{"compound": "Ho₂BaSe", "space_group": "P4/nmm, tetragonal", "system": "(111)-oriented surface", "method": "ML-DFT (r2SCAN)", "E_surf [J m⁻²]": 0.59}